Task: estimate the ML-DFT (PBEsol) result for Ba2RhN [I-42d, no. 122].
Answer: bulk resistivity at room temperature 24.8 μΩ·cm

Q: What does ML-r2SCAN meta-GGA give for Ca2IrC2 [P-3m1, no. 164]?
A: The bulk resistivity at room temperature is 28.7 μΩ·cm.